Estimates, from a fitted model

For each compound: ML-estimated direct energy gap [eV]; ML-estimated band gap [eV]; ML-estimated formation enthalpy [eV/atom]
Ba4TiSe4: 1.39 1.39 -1.97
TaNO0.97S0.03: 2.61 2.22 -2.08
BaLiHoSe3: 2.75 2.69 -2.06
Cs0.05Mn0.95P4: 0.87 0.27 -0.35
NdAgGeTe4: 0.70 0.63 -0.68
In0.1Sn0.9S [Pnma]: 1.27 1.10 -0.50
P2S3: 3.30 3.11 -0.25
CsSrBi6AsSe13: 0.95 0.61 -0.55
In0.97Ga0.01As0.99P0.03: 0.64 0.45 -0.30
Bi2Se2IBr [Pnma]: 1.44 1.36 -0.44
CdH4Ba3SeN3Cl [Pbcn]: 3.09 2.48 -1.00
CsNdTe4: 1.27 0.94 -1.11
BaBeCuAs2: 0.90 0.80 -0.67
Rb3TlI6 [P21/c]: 2.76 2.41 -1.19
C18H12ClN6S4: 2.59 2.75 0.15
K4AgSnBr9: 3.02 2.63 -1.43